Machine-learning estimates, not calculations

TeZn, interstitial bromine diffusion, charge state +1
functional: surrogate r2SCAN
migration barrier: 0.61 eV

AlN, interstitial selenium diffusion, charge state +1
functional: estimated r2SCAN
migration barrier: 1.49 eV